The numbers that follow are not calculations or measurements: all are machine-learned estimates of what the specified method would give. Some random noise has been added.

What does ML-r²SCAN+rVV10 give for the relaxed separation work of the Pd(111)/cubic perovskite-type KTaO3(110) interface after the addition of Ti impurities at 5.9e14 cm⁻² (remark: this method failed a lab check: a work of adhesion's change between two substrates)? about 1.5 J/m^2.
We consider a film of Ni(111) on zircon-type HfSiO4(100) with an amount of B equivalent to 1/4 ML at the interface (remark: not checked against measurements), for which the ML-r²SCAN film-substrate work of separation (including relaxation, with the impurity remaining on the surface where it is more stable) is 1.0 J/m^2.
System: Ag(001) on rock salt-type VC(001) with 0.90 ML of B where the two meet (remark: this method has passed no lab check, and failed one on pairs that react); functional: ML-r²SCAN+rVV10; relaxed work of separation (cost per unit area of detaching the film, with the impurity on the more favourable face): about 2.3 J/m^2.
With the ML-r²SCAN+rVV10 functional, the interfacial work of separation for In(101) on B-type pentoxide-type Ta2O5(111) with Mn at a coverage of 1.30 ML trapped beneath the film (remark: this method failed a lab check: a work of adhesion's change between two substrates) works out to 1.0 J/m^2.
Here the interfacial work of separation (both surfaces relaxed, impurity retained by the one that binds it more strongly) for the interface between Ru(0001) and rutile-type RuO2(110) containing an amount of F equivalent to 0.70 ML (remark: this method has passed no lab check, and failed one on pairs that react) is given by ML-r²SCAN+rVV10 as 0.86 J/m^2.
The short answer is that the ML-r²SCAN work of adhesion (energy per area to part the interface into relaxed surfaces, leaving the impurity where the energy is lower) for an interface holding 4.9 atoms of C per square nanometre between V(110) and TiO2(100) (rutile type) (remark: not checked against measurements) is 1.9 J/m^2.
Modelling delafossite-type PtCoO2(01-12) covered first with B at 12.7 atoms per nm² and then with Au(001) (remark: this method has passed no lab check, and failed one on pairs that react) with ML-r²SCAN+rVV10, one finds that the film-substrate work of separation (including relaxation, with the impurity remaining on the surface where it is more stable) is 1.71 J/m^2.
For the Re(0001)-on-tungsten carbide-type MoC(10-10) interface carrying an amount of F equivalent to 0.83 ML (remark: not checked against measurements), we find the ML-r²SCAN relaxed adhesion energy (work per area to split the interface, minimized over which surface keeps the impurity) to be 0.0 J/m^2.
We consider La(111) on fluorite-type CaF2(110) with B at a dose of 3.2e14 cm^-2 where the two meet (remark: this method failed a lab check: a work of adhesion's change between two substrates), for which the ML-r²SCAN+rVV10 interfacial work of separation is about 0.7 J/m^2.
Result for Ta(110) on rock salt-type TiN(001) with S at a coverage of 0.17 ML where the two meet (remark: this method has passed no lab check, and failed one on pairs that react), ML-r²SCAN+rVV10 level, work of adhesion (energy per area to part the interface into relaxed surfaces, leaving the impurity where the energy is lower): 0.95 J/m^2.
For an interface holding N at a dose of 6.2e14 cm^-2 between Pd(111) and HfO2(111) (baddeleyite type) (remark: not checked against measurements), the relaxed work of adhesion expected from ML-r²SCAN is 0.4 J/m^2.
Within the ML-r²SCAN approximation, the interfacial work of separation (both surfaces relaxed, impurity retained by the one that binds it more strongly) for Nb(110) bonded to wurtzite-type GaN(10-10) with 12.9 atoms of C per square nanometre in between (remark: not checked against measurements) takes the value 1.6 J/m^2.
Checked the ML-r²SCAN relaxed film-substrate work of separation for Ag(111) on rock salt-type ZrN(001) with H at 6.7 atoms per nm² where the two meet (remark: not checked against measurements) and got 1.2 J/m^2.
If ML-r²SCAN+rVV10 is used for ruthenium diboride-type RuB2(110) coated with Ir(111), with F impurities at 1.1e15 cm⁻² at the boundary (remark: this method has passed no lab check, and failed one on pairs that react), the resulting relaxed work of separation (impurity left on the energetically preferred surface) is 0.5 J/m^2.
